Surrogate-model predictions

surrogate r2SCAN+rVV10 gives cobalt disilicide (110) grown on indium phosphide (110) (remark: this method failed a lab check: work of separation) a work of separation per unit area of 1.52 J/m².
surrogate r2SCAN+rVV10 predicts that monoclinic gallium oxide (100) grown on platinum dioxide (100) has a work of separation per unit area of 1.98 J/m².
surrogate r2SCAN+rVV10 predicts that titanium ditelluride (0001) grown on lutetium monosulfide (100) has a work of separation per unit area of 0.98 J/m².
surrogate r2SCAN+rVV10 predicts that P42/mnm TiO2(100) on Fm-3m CoO(100) has a work of separation per unit area of 1.19 J/m².
surrogate r2SCAN+rVV10 predicts that Pm-3n V3Sn(100) on P63/mmc Ti3Al(0001) has a work of separation per unit area of 3.76 J/m².
surrogate r2SCAN+rVV10 gives palladium (001)/V-terminated trivanadium silicide (111) (A15 structure) (remark: this method has passed no lab check, and failed one on pairs that react) an interface separation energy of 4.68 J/m².
surrogate r2SCAN+rVV10 gives Mo3Ga (100) grown on magnesium germanium nitride (100) (remark: this method failed a lab check: work of separation) a work of separation per unit area of 2.79 J/m².
surrogate r2SCAN+rVV10 gives beryllium (0001)/aluminum fluoride (10−10) (rhombohedral trifluoride structure) (remark: this method failed a lab check: a work of adhesion's change between two substrates) an interface separation energy of 0.47 J/m².
surrogate r2SCAN+rVV10 gives Y2BiO2 (001) grown on tantalum borate (110) (remark: this method failed a lab check: work of separation) a work of separation per unit area of 2.11 J/m².
surrogate r2SCAN+rVV10 gives AlGaN2 (100) [wurtzite (11-20)] grown on tetragonal zirconia (100) a work of separation per unit area of 1.97 J/m².
surrogate r2SCAN+rVV10 predicts that zinc diselenide (110) grown on lanthanum yttrium oxide (001) has a work of separation per unit area of 1.29 J/m².
surrogate r2SCAN+rVV10 gives titanium trialuminide (112) grown on zinc silicon nitride (010) (remark: this method failed a lab check: work of separation) a work of separation per unit area of 2.53 J/m².